Estimated by a model fitted to DFT

| formula | theory | remark | work of separation [J/m²] |
|---|---|---|---|
| P63/mmc Cd(0001) on Fm-3m TaN(100) | ML-predicted r2SCAN+rVV10 | - | 1 |
| Cu3Au(111)–corundum-type In2O3(01−12) interface | ML-predicted r2SCAN+rVV10 | this method failed a lab check: a work of adhesion's change between two substrates | 1.6 |
| orthorhombic CsO(011) on hexagonal BaAgP(11-20) | ML-predicted r2SCAN+rVV10 | - | 0.3 |
| monoclinic NbSb2(001) on orthorhombic GdAlO3(100) | ML-predicted r2SCAN+rVV10 | this method failed a lab check: work of separation | 1.9 |
| tetragonal NbTe4(100) on orthorhombic Ag2GeS3(110) | ML-predicted r2SCAN+rVV10 | this method failed a lab check: work of separation | 0.5 |
| monoclinic TiO(20-1) on cubic Li(110) | ML-predicted r2SCAN+rVV10 | - | 1.4 |
| cubic MgAg(100) on cubic Ca3SnO(110) | ML-predicted r2SCAN+rVV10 | this method failed a lab check: work of separation | 1.4 |
| Fe(110)–Li2CO3(001) interface | ML-predicted r2SCAN+rVV10 | this method failed a lab check: a work of adhesion's change between two substrates | 0.6 |